Neural-network predictions for real and hypothetical materials.

formula, method, ρ [g/cm^3]
a-Sr0.64Si0.36O0.69N0.44, an ML model of a learned potential, 4.0
"a-SiO2–La2O3–Y2O3 (91.9 mol% SiO2, 5.4 mol% La2O3, 2.7 mol% Y2O3)", an ML model of a learned potential, 2.7
"a-SiO2–Y2O3–SrO (74.9 mol% SiO2, 11.7 mol% Y2O3, 13.4 mol% SrO)", an ML model of a learned potential, 3.1
amorphous Ge16Sb9Ta6Se69, an ML model of a learned potential, 4.5
a-Y0.45Si0.38La0.17O0.99N0.47, an ML model of a learned potential, 4.7
a-Ge12As35Se53 (at.%), an ML model of a learned potential, 4.2
amorphous As71Al23Ti6 oxide, an ML model of a learned potential, 3.3
a-Ga7Ge20As40Se33 (at.%), an ML model of a learned potential, 4.6
a-Sr65Si26Se9 (at.%), an ML model of a learned potential, 4.2
"a-SiO2–MgO–Al2O3 (53.4 mol% SiO2, 41.9 mol% MgO, 4.7 mol% Al2O3)", an ML model of a learned potential, 2.6
a-Al0.62Si0.38O1.45N0.16, an ML model of a learned potential, 2.7
amorphous Ge40Si14Se27S19, an ML model of a learned potential, 3.7